Machine-learning estimates, not calculations

[surrogate HSE06] SiC (P63mc), Mn migration by the interstitial mechanism, 4H, charge 0: migration barrier = 2.27 eV
[ML-predicted HSE06] GaN, nearest-neighbor O_i–C_Ga pair: binding energy Eb ((C_Ga–O_i) (q = +1) from C_Ga (q = +1) + O_i (q = 0), positive = bound) = 1.42 eV
[ML-predicted HSE06] ZnO, nearest-neighbor Ca_Zn–As_O pair (remark: shallow levels aren't counted): (+4/+3) level relative to the valence band maximum = 0.29 eV
[surrogate HSE06] quartz (SiO2) (P3_221, trigonal), nearest-neighbor Cu_i–Ge_Si pair (remark: shallow levels aren't counted): (+1/−1) level relative to the valence band maximum = 5.02 eV
[surrogate HSE06] zinc-blende GaAs (F-43m), Fe on Ga's site next to interstitial Li: binding energy Eb ((Fe_Ga–Li_i) (q = +1) from Fe_Ga (q = 0) + Li_i (q = +1), positive = bound) = 0.12 eV
[surrogate HSE06] baddeleyite-type HfO2, nearest-neighbor Mn_i–B_Hf pair (remark: shallow levels aren't counted): (+3/+2) level relative to the valence band maximum = 1.72 eV
[ML-estimated HSE06] α-Al2O3 (R-3c, rhombohedral), nearest-neighbor F_i–Te_O pair (remark: shallow levels aren't counted): (+2/+1) level relative to the valence band maximum = 1.52 eV
[estimated HSE06] Si, nearest-neighbor Fe_i–C_i pair (remark: shallow levels aren't counted): (+1/0) level relative to the valence band maximum = 0.33 eV
[surrogate HSE06] monoclinic HfZrO4 (Pc, monoclinic), nearest-neighbor Sc_Hf–Ge_Hf pair, long-range-ordered alloy (remark: shallow levels aren't counted): (0/−1) level relative to the valence band maximum = 0.92 eV
[ML-HSE06] Ge, nearest-neighbor Be_i–B_Ge pair: binding energy Eb ((B_Ge–Be_i) (q = +1) from B_Ge (q = -1) + Be_i (q = +2), positive = bound) = 0.78 eV
[estimated HSE06] monoclinic ZrO2 (P21/c), Be on Zr's site next to F on O's site: binding energy Eb (neutral pair from neutral constituents, positive = bound) = 4.31 eV
[ML-estimated r2SCAN] diamond-cubic C, vacancy-mediated antimony diffusion on the carbon sublattice, neutral charge state: migration barrier = 9.7 eV
[estimated HSE06] β-Ga2O3, nearest-neighbor Li_i–F_O pair: binding energy Eb ((F_O–Li_i) (q = +2) from F_O (q = +1) + Li_i (q = +1), positive = bound) = -0.39 eV
[ML-predicted r2SCAN] GeO2 (P3121), W migration by the interstitial mechanism, α-quartz, charge +1: migration barrier = 1.37 eV
[surrogate HSE06] CuAu-I ordered InGaAs2, nearest-neighbor V_In–Mg_Ga pair, long-range-ordered alloy: binding energy Eb (Fermi level in the middle of the gap, positive = bound) = 0.39 eV
[ML-estimated HSE06] wurtzite AlN (P63mc), B on Al's site next to Sn on Al's site (remark: shallow levels aren't counted): (+2/+1) level relative to the valence band maximum = 0 eV
[estimated r2SCAN] WS2 (P63/mmc), As migration by the interstitial mechanism, bulk 2H, charge +1: migration barrier = 0.95 eV
[ML-predicted HSE06] rutile SnO2 (P42/mnm), Ga on O's site next to Mg on Sn's site (remark: shallow levels aren't counted): (+1/−1) level relative to the valence band maximum = 2.82 eV
[estimated HSE06] ZnTe, nearest-neighbor F_i–N_Te pair: binding energy Eb ((N_Te–F_i) (q = 0) from N_Te (q = -1) + F_i (q = +1), positive = bound) = 1.03 eV